- amorphous Mo65Al35 oxide: ML-r²SCAN+rVV10 (remark: a learned potential made the glass) E-modulus 53 GPa